Rough figures, taken from calculations and perturbed at random.

When Cu_i at the Ge/Si(110) heterointerface (1.59×10¹⁴ per cm²) (remark: another sort of site lies lower) is treated with approximate hybrid DFT (HSE06), the segregation energy (from the interior of Si) is 0.09 eV.
For the Be-Li pair (Be<sub>Ga</sub>–Li<sub>Ga</sub>) in beta-gallium oxide (remark: the host may rearrange around Be_Ga–Li_Ga(+1)), we find the approximate PBE0 transition level above valence band (+1/0) to be 1.25 eV.
Approximate DFT (r2SCAN) segregation energy (from the interior of InP) for Mg_Al or Mg_In at the In<sub>0.5</sub>Al<sub>0.5</sub>As/InP(001) interface (1.43×10¹⁴ per cm²): about -0.08 eV.
Note on W5Si3 on Ga2AsSb(001) (remark: this method failed its lab check): hole barrier with approximate r2SCAN with HSE06 band edges is about -0.1 eV.
